Rough figures, taken from calculations and perturbed at random

Within approximate HSE06, F on O's site next to Sn on In's site in crystalline InGaZnO4, with Ga and Zn ordered in rows is found to have a pair binding energy for a Fermi level at the conduction band's bottom of -0.73 eV.

The Mg_Al-Sc_Al complex in 2H-AlN was studied in approximate HSE06, where its fixed-charge binding energy for Mg_Al(0) + Sc_Al(0) → Mg_Al–Sc_Al(0) equals 0.09 eV.

Within approximate HSE06, Mg on Zn's site next to Sn on Zn's site in B4 ZnO is found to have a binding energy with pair and constituents neutral of 0.27 eV.

Within approximate HSE06, an extra, interstitial Cu atom beside Mg substituting for Hf in monoclinic HfO2 is found to have a binding energy (Fermi level at mid-gap) of 1.81 eV.

Within approximate HSE06, an extra, interstitial C atom next to a C_i interstitial in 4H-SiC is found to have a binding energy (positive if they attract) (Fermi level at mid-gap) of 5.2 eV.

Mg on B's site next to Si on B's site in h-BN was studied in approximate HSE06 (remark: the host may rearrange around Mg_B–Si_B(-2)), where its energy lowering upon pairing, Mg_B(-1) + Si_B(-1) → Mg_B–Si_B(-2) equals 0.57 eV.

Ca on Ga's site next to Hf on Ga's site in beta-Ga2O3 was studied in approximate HSE06, where its binding energy with the Fermi level at mid-gap equals 0.53 eV.

Within approximate HSE06, a nearest-neighbor pair of substitutional Al on the Y sublattice and Al at an Y site in bixbyite Y2O3 is found to have a binding energy (positive if they attract) (Al_Y(-1) + Al_Y(0) → Al_Y–Al_Y(-1)) of 0.38 eV.

Within approximate HSE06, the Sc_Zr-V_O complex in monoclinic ZrO2 is found to have a binding energy when E_F lies at mid-gap of 0.98 eV.

Within approximate HSE06, Ga occupying one Si site as a nearest neighbour of Se at a site normally held by Si in silicon is found to have a complex binding energy with E_F at mid-gap of 1.6 eV.

A Mg atom occupying an In site beside a Mg atom occupying an In site in bixbyite In2O3 was studied in approximate HSE06, where its binding energy, neutral complex from neutral partners equals 1.27 eV.

The 1NN complex of the Zr_Si substitutional defect with Zr on the Si sublattice in low quartz (SiO2) was studied in approximate HSE06, where its association energy for Zr_Si(0) + Zr_Si(0) → Zr_Si–Zr_Si(0) equals -0.06 eV.